Sr5V3O12H (P63/m), O on H's site by ML-r2SCAN with HSE06 band edges (remark: further charges may be stable) -> transition level ε(0/-1) measured from the VBM 2.54 eV
KNa₅(PO₄)₂ (C2/c, no. 15), Ba_{K} defect by ML-hybrid DFT (HSE06) (remark: further charges may be stable) -> transition level ε(0/-1) measured from the VBM 6.12 eV
InSiP₃ (Pnma, no. 62), S_{P} defect by ML-r2SCAN with HSE06 band edges (remark: further charges may be stable) -> transition level ε(0/-1) measured from the VBM 0.55 eV
aluminum arsenide (P6₃mc, no. 186), vanadium replacing Al by ML-r2SCAN+rVV10 with HSE06 band edges (remark: further charges may be stable) -> transition level ε(0/-1) measured from the VBM 1.73 eV